# Neural-network predictions for possibly hypothetical materials (not simulated directly)

Ba3SrNiSn9Pd3 (space group I-42m) was studied in ML-r2SCAN+rVV10, where its permittivity at 633 nm (ε2) equals 15.4.
Within ML-r2SCAN+rVV10, TlAgSeS (space group I212121) is found to have a permittivity at 633 nm (ε2) of 5.4.
Within ML-r²SCAN, ZrTi₂Ga (space group P4/mmm, no. 123) is found to have a permittivity at 633 nm (ε2) of 23.7.
Ac₆PtTe₅ (space group Cmcm, no. 63) was studied in ML-r²SCAN, where its permittivity at 633 nm (ε2) equals 3.6.
ScLa₂Tl (space group P4/mmm, no. 123) was studied in ML-r²SCAN, where its permittivity at 633 nm (ε2) equals 19.7.
Within ML-r²SCAN, ErZr₃ScGe₂P₂ (space group Pm, no. 6) is found to have a permittivity at 633 nm (ε2) of 16.2.
Within ML-r²SCAN, WPd₉Cu₂ (space group Cmmm, no. 65) is found to have a permittivity at 633 nm (ε2) of 30.4.
Within ML-r²SCAN, Zn₃Al₈Sb (space group P3m1, no. 156) is found to have a permittivity at 633 nm (ε2) of 28.2.
NiGe₂B (space group Pmma, no. 51) was studied in ML-r²SCAN, where its permittivity at 633 nm (ε2) equals 21.8.
Within ML-r²SCAN, SrAu2Ga2 (space group P4/nmm) is found to have a permittivity at 633 nm (ε2) of 18.0.
Eu₃Zn₂ (space group R-3, no. 148) was studied in ML-r²SCAN, where its permittivity at 633 nm (ε2) equals 11.9.
Within ML-r²SCAN, ZnTaCu₂ (space group P4/mmm, no. 123) is found to have a permittivity at 633 nm (ε2) of 7.5.